Estimated by a model fitted to DFT

- Fm-3m Ir(111) on Pm-3n Nb3Te(100): ML-estimated r2SCAN+rVV10 work of separation W_sep 4.78 J/m²
- Cmce CoGe2(110) on a P4/mbm Mo3B2(100) substrate: ML-estimated r2SCAN+rVV10 work of separation W_sep 4.85 J/m²
- Pnma TiB(001) on a Fm-3m Pb(100) substrate: ML-estimated r2SCAN+rVV10 work of separation W_sep 2.1 J/m²
- Ce(111)/NiSi(111) (MnP type): ML-estimated r2SCAN+rVV10 (remark: this method has passed no lab check, and failed one on pairs that react) work of separation W_sep 3.21 J/m²
- Zn(0001) on HfN(110) (rock salt structure): ML-estimated r2SCAN+rVV10 (remark: this method has passed no lab check, and failed one on pairs that react) work of separation W_sep 2.35 J/m²
- Zr(0001)/LiYF4(112) (scheelite type): ML-estimated r2SCAN+rVV10 (remark: this method failed a lab check: a work of adhesion's change between two substrates) work of separation W_sep 0.92 J/m²
- Pm-3m LaZn(111) on P21/c Pt5Se4(001): ML-estimated r2SCAN+rVV10 work of separation W_sep 2.34 J/m²
- Pmmn CuTe(001) on a P6_3/mmc Al5C3N(0001) substrate: ML-estimated r2SCAN+rVV10 (remark: this method failed a lab check: work of separation) work of separation W_sep 0.33 J/m²
- Fd-3m Ge(110) on P-4m2 InGaP2(112) [zincblende (110)]: ML-estimated r2SCAN+rVV10 work of separation W_sep 2.12 J/m²
- Pm-3m LaPd3(100) on a P4_2/m PdS(001) substrate: ML-estimated r2SCAN+rVV10 (remark: this method failed a lab check: work of separation) work of separation W_sep 2.63 J/m²
- Fm-3m Ag(111) on a Pm-3m BaNbO3(110) substrate: ML-estimated r2SCAN+rVV10 work of separation W_sep 0.96 J/m²
- I4/mmm WSi2(101) on a P-42_1c Pd4S(110) substrate: ML-estimated r2SCAN+rVV10 work of separation W_sep 4.03 J/m²
- Fd-3m Ti2C(100) on an I-42d AgAlSe2(101) substrate: ML-estimated r2SCAN+rVV10 (remark: this method failed a lab check: work of separation) work of separation W_sep 2.02 J/m²
- Cmce LaOS(110) on a P6_3mc MgTe(10-10) substrate: ML-estimated r2SCAN+rVV10 work of separation W_sep 0.74 J/m²
- Pmn2_1 AgCd2GaS4(010) on a P4_2/mnm SnO2(110) substrate: ML-estimated r2SCAN+rVV10 work of separation W_sep 1.14 J/m²
- P6_3/mmc Hf2S(10-10) on a Fm-3m Ni(110) substrate: ML-estimated r2SCAN+rVV10 work of separation W_sep 4.06 J/m²
- C2/m CuAl(11-2) on a Pm-3m TiRe(110) substrate: ML-estimated r2SCAN+rVV10 work of separation W_sep 4.22 J/m²
- Pm-3m TbHg(111) on a P6_3/mmc Hf3Al3C5(0001) substrate: ML-estimated r2SCAN+rVV10 work of separation W_sep 2.49 J/m²
- Pnma CaTiO3(010) on a Pnma BaCO3(101) substrate: ML-estimated r2SCAN+rVV10 work of separation W_sep 0.95 J/m²
- P4/mmm FePd(001) on a Pnma YScO3(001) substrate: ML-estimated r2SCAN+rVV10 (remark: this method failed a lab check: work of separation) work of separation W_sep 2.17 J/m²
- P63/mmc C(0001) on I4/mmm Y2BiO2(101): ML-estimated r2SCAN+rVV10 work of separation W_sep 0.54 J/m²
- Na(110)/BaO(110) (rock salt type): ML-estimated r2SCAN+rVV10 (remark: this method failed a lab check: a work of adhesion's change between two substrates) work of separation W_sep 0.61 J/m²
- R-3m YOF(0001) on a Cccm SrGa2Te4(110) substrate: ML-estimated r2SCAN+rVV10 work of separation W_sep 0.34 J/m²
- Pm-3m YbIn(100) on a Pm-3m CsCl(100) substrate: ML-estimated r2SCAN+rVV10 (remark: this method failed a lab check: work of separation) work of separation W_sep 0.59 J/m²
- Pm-3m CsPbBr3(100) on a P4_2/ncm AuBr(001) substrate: ML-estimated r2SCAN+rVV10 work of separation W_sep 0.27 J/m²
- Fm-3m VH2(111) on Fm-3m LaMg3(111): ML-estimated r2SCAN+rVV10 work of separation W_sep 1.93 J/m²
- Fm-3m Al(111) on a Fm-3m PtSn2(111) substrate: ML-estimated r2SCAN+rVV10 work of separation W_sep 1.3 J/m²
- Pm-3m ThRh3(100) on a Pm-3m KMgH3(100) substrate: ML-estimated r2SCAN+rVV10 (remark: this method failed a lab check: work of separation) work of separation W_sep 1.24 J/m²
- Fm-3m VN(100) on an I4/mmm Ba2ZnN2(001) substrate: ML-estimated r2SCAN+rVV10 (remark: this method failed a lab check: work of separation) work of separation W_sep 1 J/m²
- Fddd TiSi2(001) on a Fm-3m Li3Sb(111) substrate: ML-estimated r2SCAN+rVV10 (remark: this method failed a lab check: work of separation) work of separation W_sep 1.31 J/m²
- Pt(111)/V-terminated V2AlC(0001) (211 MAX type): ML-estimated r2SCAN+rVV10 (remark: this method has passed no lab check, and failed one on pairs that react) work of separation W_sep 6.27 J/m²
- Pm-3m ZrRh3(100) on a P-3m1 Ba3MgNb2O9(01-11) substrate: ML-estimated r2SCAN+rVV10 (remark: this method failed a lab check: work of separation) work of separation W_sep 2.65 J/m²